At the ML-DFT-r2SCAN level, Y2TeAuGa4 [Amm2, #38] shows a small-sphere absorption in water over the 700–1350 nm range of 4.18 μm²/μm³.
According to ML-DFT-r2SCAN, PdCoLaAs2 [P4/nmm, #129] has a small-sphere absorption in water over the 700–1350 nm range of 8.26 μm²/μm³.
According to ML-DFT-r2SCAN, Cu6Ca2Sb [C2/m, #12] has a small-sphere absorption in water over the 700–1350 nm range of 4.81 μm²/μm³.
According to ML-DFT-r2SCAN, VTi3 [Immm, #71] has a small-sphere absorption in water over the 700–1350 nm range of 4.87 μm²/μm³.